Machine-learning estimates, not calculations

MoC(10−11) (tungsten carbide structure) covered by Tl(0001) | ML-predicted r2SCAN+rVV10 (remark: this method has passed no lab check, and failed one on pairs that react) | W_sep: 1.7 J/m2
MoO2(100) (P42/mnm)/SrCO3(100) (Pnma) stack | ML-predicted r2SCAN+rVV10 (remark: this method failed a lab check: work of separation) | W_sep: 1.11 J/m2
CoSi(100) (P213)/SrNb4O6(001) (P4/mmm) stack | ML-predicted r2SCAN+rVV10 | W_sep: 1.77 J/m2
Ni2B(112) (CuAl2 structure) covered by TiAl(101) | ML-predicted r2SCAN+rVV10 (remark: this method has passed no lab check, and failed one on pairs that react) | W_sep: 4.41 J/m2
HfO2(001) (P42/nmc)/GaF3(01-12) (R-3c) stack | ML-predicted r2SCAN+rVV10 | W_sep: 1.7 J/m2
PdCoO2(01-12) (R-3m)/BaSnF6(11-20) (R-3) stack | ML-predicted r2SCAN+rVV10 (remark: this method failed a lab check: work of separation) | W_sep: 0.6 J/m2
Sr3GaN3(0001) (P63/m)/CeO2(111) (Fm-3m) stack | ML-predicted r2SCAN+rVV10 | W_sep: 1.11 J/m2
CoSn(10-10) (P6/mmm)/Cu(110) (Fm-3m) stack | ML-predicted r2SCAN+rVV10 | W_sep: 2.64 J/m2